Estimates from a network trained on simulations (not calculations).

[ML-r²SCAN] Ni₂In₉ (P6/mmm, hexagonal), (20-21) surface: work function = 4.1 eV
[ML-r²SCAN] SiTi₂N₃ (P-3m1, trigonal), (01-12) surface: work function = 3.0 eV
[ML-r²SCAN] Pd₂Cu₅Hg₂ (Cmmm, orthorhombic), (110) surface: work function = 4.5 eV
[ML-r²SCAN] Fe₂Si (I4/mcm, tetragonal), (211) surface: work function = 4.6 eV
[ML-r²SCAN] BaMg₂GaGe (I4mm, tetragonal), (112) surface: work function = 3.4 eV
[ML-r²SCAN] BaSc (C2/m, monoclinic), (001) surface: work function = 2.3 eV
[ML-r²SCAN] Ta₄WC₅ (R-3m, rhombohedral), (10-14) surface: work function = 3.7 eV
[ML-r²SCAN] YMoTlB₃ (P-3m1, trigonal), (0001) surface: work function = 4.2 eV
[ML-r²SCAN] Sr2ZnGa (Fm-3m), (211) surface: work function = 2.7 eV
[ML-r²SCAN] GaRh2Au3 (P-3m1), (10-13) surface: work function = 5.0 eV
[ML-r²SCAN] MnBe2Si (P63/mmc), (0001) surface: work function = 4.1 eV
[ML-r²SCAN] Ag₂Au₈Si (Imm2, orthorhombic), (010) surface: work function = 4.9 eV
[ML-r²SCAN+rVV10] Li₂SiTl (P4/mmm, tetragonal), (001) surface: work function = 3.7 eV
[ML-r²SCAN] TaAu5 (C2/m), (101) surface: work function = 5.0 eV
[ML-r²SCAN] Co6AsGe (Pmm2), (010) surface: work function = 4.6 eV
[ML-r²SCAN] Fe₁₃Ge₂ (C2/m, monoclinic), (110) surface: work function = 4.2 eV
[ML-r²SCAN] Co₂GaB (C2/c, monoclinic), (110) surface: work function = 4.7 eV
[ML-r²SCAN] PdZrTe₃ (P2₁/m, monoclinic), (001) surface: work function = 5.1 eV
[ML-r²SCAN] RhLaB (Fmmm, orthorhombic), (113) surface: work function = 3.0 eV
[ML-r²SCAN] La₃IrPt (R3, rhombohedral), (02-21) surface: work function = 2.7 eV
[ML-r²SCAN] Y₅Pt₂Au₂ (Cmce, orthorhombic), (131) surface: work function = 3.3 eV
[ML-PBEsol] Nb4AlAs3 (P63/mmc), (0001) surface: work function = 4.7 eV
[ML-r²SCAN] Mn₄In₅ (I4/mmm, tetragonal), (310) surface: work function = 4.1 eV
[ML-r²SCAN] MgSc₂SnPt₂ (Amm2, orthorhombic), (013) surface: work function = 3.8 eV